Approximate values from a learned model for possibly hypothetical materials (not first-principles results).

With ML-r2SCAN with HSE06's shift, we obtain for a-Hf₀.₄₈Si₀.₃₉Al₀.₁₃Ox (remark: a learned potential made the glass; this method failed a lab check) a predicted Tauc gap of 5.93 eV.

Calculations on a-Si-La-Al-O-N (cation ratio Si:La:Al = 73:19:8, N/(N+O) = 0.5) with ML-r2SCAN with HSE06's shift (remark: a learned potential made the glass; this method failed a lab check) yield a predicted Tauc gap of 4.72 eV.